Learned estimates of DFT results for real and hypothetical materials.

When Sm₆Mg₂Ge₁₅Pd₉Au₈ (P4mm) is calculated with ML-r²SCAN, the ρ(300 K) is 36.4 μΩ·cm.
We ran ML-r²SCAN on W₃CrZr₂C₂ (C2) and found that its ρ(300 K) is 61 μΩ·cm.
When Hf2MgO (P-1) is calculated with ML-r²SCAN, the ρ(300 K) is 50 μΩ·cm.
When Ag3Ga (P63/mmc) is calculated with ML-PBEsol, the ρ(300 K) is 6.9 μΩ·cm.
When Co8Ge2B3 (Pmmn) is calculated with ML-PBEsol, the ρ(300 K) is 65 μΩ·cm.
When ordered Sc₂Ga₂.₅Al₀.₅ (P4/m) is calculated with ML-r²SCAN, the ρ(300 K) is 27.2 μΩ·cm.
When WRh (R-3m) is calculated with ML-PBEsol with spin–orbit coupling, the ρ(300 K) is 17.6 μΩ·cm.
When Au₄Ru₂Sn₄Er₃La₆ (P3̄m1) is calculated with ML-r²SCAN, the ρ(300 K) is 136 μΩ·cm.
We ran ML-PBEsol on IrPdGe (Pnma) and found that its ρ(300 K) is 40.5 μΩ·cm.
We ran ML-r²SCAN on Co₂FeHfB (P4/mmm) and found that its ρ(300 K) is 27.8 μΩ·cm.
When YbAs2Si2 (I4/mmm) is calculated with ML-PBEsol with spin–orbit coupling, the ρ(300 K) is 32.8 μΩ·cm.
When TiZrSi (P6̄2m) is calculated with ML-r²SCAN, the ρ(300 K) is 36.2 μΩ·cm.
We ran ML-r²SCAN on ZnZr₆Sb (Fm3̄m) and found that its ρ(300 K) is 60 μΩ·cm.
When Fe₅₃As (R32) is calculated with ML-PBEsol with spin–orbit coupling, the ρ(300 K) is 35.1 μΩ·cm.
When La3MgO2 (Immm) is calculated with ML-r²SCAN, the ρ(300 K) is 57 μΩ·cm.
We ran ML-PBEsol on PtRhSi3 (Pmmm) and found that its ρ(300 K) is 24.1 μΩ·cm.